Estimates, from a fitted model

compound | ML-estimated electronic dielectric constant
nitrogen trichloride = 3.4
K3PtICl6 = 3.2
MnBi0.2Sb1.8Te4 = 30
Ca$_{0.97}$Zn$_{0.03}$O (space group Fm$\bar{3}$m) = 3.4
As0.75P0.25 = 14
beryllium chromate = 3.7
Al$_{0.85}$In$_{0.15}$N = 4.4
AlNa$_{3}$Br$_{6}$ = 2.8
Eu0.9Ca0.1MnO3 = 6.7
AlLu$_{3}$Cl$_{12}$ = 2.9
PF3 = 1.9
Au$_{5}$Cl$_{7}$ = 5.5
Sn$_{0.71}$TePb$_{0.29}$ = 44
O6PbTi2 = 6.0
Na2CBr2O7 = 2.6
Tb2RuBr9 = 3.9
strontium phosphide = 7.3
GeSb$_{2}$As$_{2}$Se$_{9}$ = 11
Ga2Se2.5Te0.5 = 6.5
TlBi$_{0.71}$Sb$_{0.29}$Te$_{2}$ = 33
Al2Cr2Mo3F24 = 2.3
gallium(I) bromide = 6.0
Al0.64C0.13Ga0.1725I0.0575N (space group P63mc) = 4.0
InF2.5Cl0.5 (space group Pm-3m) = 2.2